Surrogate-model predictions

With estimated r2SCAN+rVV10, we obtain for a LuRh2(110) (Fd-3m)/Ta3Al2C(110) (P4_132) junction a work of interfacial separation of 5.41 J/m^2.

With estimated r2SCAN+rVV10, we obtain for a Bi2SiO5(110) (Cmc2_1)/Cs2O(10-14) (R-3m) junction a work of interfacial separation of 0.78 J/m^2.

With estimated r2SCAN+rVV10, we obtain for a Mo(100) (Im-3m)/LaZn(110) (Pm-3m) junction a work of interfacial separation of 3.43 J/m^2.

With estimated r2SCAN+rVV10, we obtain for Pm-3m MgPd(111) on Cmmm Nb5B6(010) a work of interfacial separation of 3.58 J/m^2.

Calculations on a Nb5Se4(100) (I4/m)/Nb3B4(001) (Immm) junction with estimated r2SCAN+rVV10 yield a work of interfacial separation of 1.82 J/m^2.

With estimated r2SCAN+rVV10, we obtain for the LaScO3(010)–Na(110) interface (remark: this method failed a lab check: a work of adhesion's change between two substrates) a work of separation (WoS) of 1.08 J/m^2.

Calculations on a Hf(0001) (P6_3/mmc)/CrB4(100) (Pnnm) junction with estimated r2SCAN+rVV10 yield a work of interfacial separation of 5.93 J/m^2.

With estimated r2SCAN+rVV10, we obtain for Pnnm NiSb2(010) on I41md NbP(103) a work of interfacial separation of 1.29 J/m^2.